Machine-learning estimates, not calculations

Task: estimate the ML-predicted r2SCAN+rVV10 result for a cubic HfRu(100)/hexagonal WSe2(0001) junction (remark: this method failed a lab check: work of separation).
Answer: work of interfacial separation 1.51 J/m^2

Q: What does ML-predicted r2SCAN+rVV10 give for a B1 CdO(100)/cubic antiperovskite Ca3PN(100) junction?
A: The work of interfacial separation is 1.21 J/m^2.

Task: estimate the ML-predicted r2SCAN+rVV10 result for a cubic LaS(100)/tetragonal BaTiO3(110) junction (remark: this method failed a lab check: work of separation).
Answer: work of interfacial separation 1.57 J/m^2

Q: What does ML-predicted r2SCAN+rVV10 give for a cubic ScPd3(100)/cubic Nb3Pt(100) junction?
A: The work of interfacial separation is 4.11 J/m^2.

Q: What does ML-predicted r2SCAN+rVV10 give for a hexagonal TiB2(0001)/rhombohedral TlSbTe2(11-20) junction (remark: this method failed a lab check: work of separation)?
A: The work of interfacial separation is 2.63 J/m^2.

Task: estimate the ML-predicted r2SCAN+rVV10 result for a cubic Ir(100)/tetragonal AgAuF4(100) junction (remark: this method failed a lab check: work of separation).
Answer: work of interfacial separation 2.31 J/m^2

Task: estimate the ML-predicted r2SCAN+rVV10 result for a tetragonal FePt(001)/orthorhombic FeAl3Si2(100) junction.
Answer: work of interfacial separation 4.25 J/m^2

Q: What does ML-predicted r2SCAN+rVV10 give for Fd-3m LuIr2(100) on Fd-3m LiZn(111)?
A: The work of interfacial separation is 2.94 J/m^2.

Task: estimate the ML-predicted r2SCAN+rVV10 result for a tetragonal MoO2(100)/tetragonal TaO2(100) junction.
Answer: work of interfacial separation 1.48 J/m^2

Task: estimate the ML-predicted r2SCAN+rVV10 result for Ir(111) bonded to N-ended Ta2N(11−21) (ε-Fe2N type) (remark: this method has passed no lab check, and failed one on pairs that react).
Answer: work of separation (WoS) 3.35 J/m^2

Q: What does ML-predicted r2SCAN+rVV10 give for Pm-3n Cr3Si(110) on Pnma GeSe(100) (remark: this method failed a lab check: work of separation)?
A: The work of interfacial separation is 3.37 J/m^2.

Q: What does ML-predicted r2SCAN+rVV10 give for Ba(110) on LiYF4(112) (scheelite structure) (remark: this method failed a lab check: a work of adhesion's change between two substrates)?
A: The work of separation (WoS) is 0.48 J/m^2.

Task: estimate the ML-predicted r2SCAN+rVV10 result for a hexagonal WB2(10-12)/body-centered cubic Na(110) junction.
Answer: work of interfacial separation 1.59 J/m^2

Q: What does ML-predicted r2SCAN+rVV10 give for Ti(0001) bonded to YF3(111) (β-YF3 type) (remark: this method failed a lab check: a work of adhesion's change between two substrates)?
A: The work of separation (WoS) is 1.34 J/m^2.

Task: estimate the ML-predicted r2SCAN+rVV10 result for a cubic LaRh2(100)/tetragonal NbP(103) junction.
Answer: work of interfacial separation 3.25 J/m^2

Task: estimate the ML-predicted r2SCAN+rVV10 result for a tetragonal W2B(101)/cubic Laves phase ZrW2(110) junction.
Answer: work of interfacial separation 6.91 J/m^2

Task: estimate the ML-predicted r2SCAN+rVV10 result for Fm-3m InTe(100) on P42/mnm SnO2(100) (remark: this method failed a lab check: work of separation).
Answer: work of interfacial separation 0.66 J/m^2

Task: estimate the ML-predicted r2SCAN+rVV10 result for Pm-3m ZrIr3(111) on Pm-3m BaMoO3(100).
Answer: work of interfacial separation 2.61 J/m^2

Q: What does ML-predicted r2SCAN+rVV10 give for a tetragonal TiGa3(001)/wurtzite CuI(10-10) junction (remark: this method failed a lab check: work of separation)?
A: The work of interfacial separation is 1.12 J/m^2.

Q: What does ML-predicted r2SCAN+rVV10 give for a cubic ZrIr3(100)/hexagonal PtSn(10-11) junction?
A: The work of interfacial separation is 3.66 J/m^2.

Q: What does ML-predicted r2SCAN+rVV10 give for Pnma SrCO3(101) on P-1 HfZrO4(001) [baddeleyite (001)]?
A: The work of interfacial separation is 1.04 J/m^2.

Q: What does ML-predicted r2SCAN+rVV10 give for an antiperovskite Ti3AlC(110)/monoclinic TaSe3(001) junction?
A: The work of interfacial separation is 3.5 J/m^2.

Task: estimate the ML-predicted r2SCAN+rVV10 result for an orthorhombic In4Se3(100)/rhombohedral NaLuS2(10-14) junction.
Answer: work of interfacial separation 0.72 J/m^2

Task: estimate the ML-predicted r2SCAN+rVV10 result for Cmcm TiSi2(010) on Pm-3n Nb3Ge(100).
Answer: work of interfacial separation 4.14 J/m^2